# Learned estimates of DFT results for known or invented materials

Calculations on Ba2PdCuGe4 (space group Amm2) with ML-r²SCAN yield an interband contribution to ε2 at 3 eV of 10.0. Calculations on Mn2Be3Ni10Pd2 (space group Cmme) with ML-r²SCAN yield a solar absorptance αs (opaque) of 34.8 %. With ML-r²SCAN, we obtain for orthorhombic ZnPd₂La₆ (space group Immm) an interband contribution to ε2 at 0.5 eV of 95. Calculations on orthorhombic InNa₂OF₅ (space group Cmcm) with ML-r²SCAN+U yield a frequency of the highest phonon mode of 1119 cm^-1. With ML-r²SCAN, we obtain for rhombohedral Al₂ZnAu₄Mg (space group R3̄m) a DOS at the Fermi level (SOC included) of 0.235 per eV per atom. With ML-r²SCAN shifted to the HSE06 gap, we obtain for monoclinic OsCs₅O₆ (space group C2/m) an index of refraction n for 589 nm light of 1.98. With ML-r²SCAN+rVV10, we obtain for monoclinic Rh₂Se₂BrCl (space group Cm) a mh* (DOS) of 2.63 m_e. Calculations on GdIn3 (space group Pm-3m) with ML-r²SCAN yield a single-crystal elastic constant C11 of 98 GPa.